SmO_x-inserted amorphous SiO$_{2}$/HfO$_{2}$ at a cation dose of 3.6×10¹⁴ cm⁻² / ML-DFT (r2SCAN) (remark: a learned potential made the glass; this method failed a lab check; the HfO2 is largely crystalline) / threshold voltage shift: -0.492 V